ML-r²SCAN predicts that a (331) slab of BaO (Fm-3m) has an E_vac − E_VBM of 3.01 eV.

ML-r²SCAN predicts that Zr4PtAu (P4/mcc) has a plasma frequency of 2.55 eV.

ML-r²SCAN gives Be in hcp Co at 550 K a segregation free energy at grain boundaries (ΔF_seg) of -0.28 eV.

ML-r²SCAN+rVV10 gives non-crystalline GeTeS (atomic ratio Ge:Te:S = 40:22:38) (remark: a learned potential made the glass) a density ρ of 4.07 g/cm3.

ML-r²SCAN+rVV10 with HSE06 band edges gives a Fm-3m HfC (100)/P4_2/mnm ZnF2 (110) Schottky contact (remark: this method failed a lab check) a Schottky barrier to the conduction band of 0.90 eV.

ML-r²SCAN predicts that a dilute S solute in Ir (Fm-3m) has an E_sol relative to the pure solute element of 2.83 eV.

ML-r²SCAN+rVV10 predicts that BaSnPtGe (R3m) has a shear elastic modulus of 25.1 GPa.

ML-r²SCAN predicts that CuSePbO4 (Imma) (at 300 K) has an isotopically pure lattice thermal conductivity of 1.30 W/(m K).

ML-r²SCAN+rVV10 with HSE06 band edges predicts that a film of Sb (0001) on LaScO3 (001) has a Schottky barrier to the conduction band of 3.31 eV.

an ML model of a learned potential predicts that non-crystalline Y16Si15.6Ti2.5La2.2O63.6 has a density ρ of 4.02 g/cm3.

ML-r²SCAN+rVV10 gives 1L-GaTe in contact with Ir (110) an unrelaxed work of separation W_sep of 1.65 J m⁻².

ML-HSE gives Cr3Sn2F16 (Aea2) an estimated energy band gap of 4.03 eV.

ML-RPBE predicts that a (211) slab of NaFe4As12 (Im-3) has a RPBE ΔE_ads(*S) of -0.57 eV.

ML-r²SCAN gives the (10-13) surface of LuB3C3 (P-62m) (from the bulk band edges) an E_vac − E_VBM of 4.11 eV.

ML-r²SCAN on a learned potential's paths gives vacancy-mediated Na self-diffusion in Na3C2As (P-3m1) (path: the easiest) a migration barrier E_m of 0.22 eV.

ML-HSE predicts that ScAs3S6 (P6_322) has an estimated energy band gap of 1.63 eV.

ML-r²SCAN gives Zn3MoO6 (P31m) (at 300 K) an isotopically pure lattice thermal conductivity of 2.12 W/(m K).

ML-HSE predicts that amorphous Si58Al28Y14 oxynitride with 20% N (remark: a learned potential made the glass) has an estimated bandgap energy with band tails included of 4.73 eV.

ML-r²SCAN+rVV10 predicts that a film of Pt (111) on KCl (001) (remark: this method failed a lab check) has an ideal work of separation of 0.50 J m⁻².

ML-r²SCAN+rVV10 gives a (001) slab of Mn2Te3Se (Pm) an E_vac − E_F of 5.06 eV.

ML-r²SCAN gives the (100) surface of Ge(SO3)2 (P21/c) (from the bulk band edges) an E_vac − E_VBM of 9.09 eV.

ML-r²SCAN gives a (113) slab of SrAu2Ag2 (Pnma) an E_vac − E_F of 3.64 eV.

ML-HSE gives AgCuS4 (P2/c) an estimated energy band gap of 0.50 eV.

ML-r²SCAN gives a neutral Au-site vacancy (VAu) in Au4Ga3 (Pnma) (Au-rich) a defect formation enthalpy ΔH_f of 0.50 eV.